The ML-estimated shear modulus of CaGaP2 is 35.3 GPa.
C2Li3's room-temperature ML-estimated shear modulus is 34 GPa.